Machine-learning estimates, not calculations

Q: What does estimated HSE give for Li on Ga's site next to Sn on Ga's site in wurtzite GaN (P63mc) (remark: shallow levels aren't counted)?
A: The transition level above valence band (0/-1) is 0.79 eV.

Task: estimate the ML-HSE result for the iron-vacancy pair (Fe_i–v_Hf) in hafnon (HfSiO4) (remark: shallow levels aren't counted).
Answer: transition level above valence band (-1/-2) 2.29 eV

Q: What does ML-predicted HSE give for Hf on Al's site next to Y on Al's site in alpha-Al2O3 (R-3c) (remark: shallow levels aren't counted)?
A: The transition level above valence band (+2/+1) is 0.12 eV.

Q: What does ML-HSE give for the chlorine-arsenic pair (Cl_i–As_O) in MgO (remark: shallow levels aren't counted)?
A: The transition level above valence band (+4/+3) is 0.69 eV.

Q: What does ML-predicted HSE give for I on O's site next to N on O's site in monoclinic ZrO2 (P21/c) (remark: shallow levels aren't counted)?
A: The transition level above valence band (+2/0) is 1.96 eV.

Q: What does ML-HSE give for a complex of vanadium at an interstitial site and substitutional oxygen in diamond (C) (remark: shallow levels aren't counted)?
A: The transition level above valence band (0/-1) is 3.86 eV.

Task: estimate the estimated HSE result for interstitial Cu next to interstitial N in 4H-SiC (P63mc) (remark: shallow levels aren't counted).
Answer: transition level above valence band (+2/+1) 0.35 eV

Task: estimate the ML-predicted HSE result for the niobium-carbon pair (NbB–CAs) in c-BAs (remark: shallow levels aren't counted).
Answer: transition level above valence band (+1/0) 0.94 eV